Estimates from a network trained on simulations for real and hypothetical materials (not simulated directly)

ML-r2SCAN+rVV10 run on ordered GaSb0.5As0.5(110) slab (I-42d), from the bulk band edges finished: E_vac − E_VBM = 4.88 eV
ML-HSE06 run on LuTaO4 (I41/a), (001) surface, from the bulk band edges finished: E_vac − E_VBM = 8.82 eV
ML-r2SCAN run on BaGe(TaO4)2(100) slab (C2/m), from the bulk band edges finished: E_vac − E_VBM = 8.28 eV
ML-r2SCAN+rVV10 run on CsDyZnS3 (Cmcm), (010) surface, from the bulk band edges (remark: 4f levels left out) finished: E_vac − E_VBM = 3.32 eV
ML-r2SCAN run on Mg3OS2(103) slab (Immm), from the bulk band edges finished: E_vac − E_VBM = 5.24 eV
ML-HSE06 run on TlBa2(OH)7(110) slab (C2/c), from the bulk band edges finished: E_vac − E_VBM = 6.26 eV
ML-r2SCAN+U run on CsCrP2O7(001) slab (P2_1/c), from the bulk band edges finished: E_vac − E_VBM = 6.91 eV
ML-HSE06 run on CuFeV2O7 (C2), (20-3) surface, from the bulk band edges finished: E_vac − E_VBM = 6.78 eV
ML-HSE06 run on KC3ON4H(011) slab (P2_1/c), from the bulk band edges finished: E_vac − E_VBM = 6.76 eV
ML-r2SCAN run on SrNiF4 (I41/a), (112) surface, from the bulk band edges finished: E_vac − E_VBM = 7.54 eV
ML-r2SCAN+rVV10 run on CsAcS2 (P63/mmc), (10-13) surface, from the bulk band edges finished: E_vac − E_VBM = 4.57 eV
ML-r2SCAN run on V2MoO8 (Cmm2), (010) surface, from the bulk band edges finished: E_vac − E_VBM = 7.74 eV
ML-HSE06 run on strontium peroxide (SrO2) (I4/mmm), (211)-oriented surface, from the bulk band edges finished: E_vac − E_VBM = 5.04 eV
ML-r2SCAN+rVV10 run on Ba24Sr11CuO36(021) slab (Pm), from the bulk band edges finished: E_vac − E_VBM = 2.71 eV
ML-r2SCAN run on BiY3Se6 (P21/m), (10-1) surface, from the bulk band edges finished: E_vac − E_VBM = 5.54 eV
ML-r2SCAN run on SrBe2F6(10-10) slab (P-31m), from the bulk band edges finished: E_vac − E_VBM = 9.78 eV
ML-r2SCAN run on BaSrGdNbO6(010) slab (P-1), from the bulk band edges finished: E_vac − E_VBM = 5.53 eV
ML-r2SCAN+rVV10 run on BaCdS2(001) slab (Pnma), from the bulk band edges finished: E_vac − E_VBM = 6.17 eV
ML-HSE06 run on Sr2YRuO6 (P21/c), (10-2) surface, from the bulk band edges finished: E_vac − E_VBM = 5.04 eV
ML-r2SCAN run on BaCdPF(110) slab (P4/nmm), from the bulk band edges finished: E_vac − E_VBM = 3.69 eV
ML-HSE06 run on strontium metaniobate (SrNb2O6) (Pbcn), (110)-oriented surface, from the bulk band edges finished: E_vac − E_VBM = 8.00 eV
ML-HSE06 run on Zn2FeCr3O8(01-12) slab (R-3m), from the bulk band edges finished: E_vac − E_VBM = 6.49 eV
ML-HSE06 run on manganese molybdate (MnMoO4) (Cmcm), (021)-oriented surface, from the bulk band edges finished: E_vac − E_VBM = 7.59 eV
ML-r2SCAN run on BaCaCeTaO6(001) slab (C2/m), from the bulk band edges finished: E_vac − E_VBM = 1.90 eV